amorphous Si59Ca23Zr9Mn9 oxynitride with 28% N by ML-r2SCAN+rVV10 (remark: a learned potential made the glass) => density 3.23 g/cm³
a-Fe₄₈Co₂₆B₂₁C₅ by ML-r²SCAN (remark: a learned potential made the glass) => density 7.56 g/cm³
amorphous Ta47Zr39Sc14 oxide by ML-r2SCAN+rVV10 (remark: a learned potential made the glass) => density 6.62 g/cm³
melt-quenched amorphous 50.3HfO₂–17La₂O₃–32.7ZrO₂ (mol%) by ML-r2SCAN+rVV10 (remark: a learned potential made the glass) => density 7.33 g/cm³